A fitted model's guesses for known or invented materials:

| formula | symmetry | system | method | surface energy γ [J m-2] |
|---|---|---|---|---|
| indium sulfide (In<sub>2</sub>S<sub>3</sub>) | C2, no. 5 | (1 0 0) slab | ML-r2SCAN+rVV10 | 0.49 |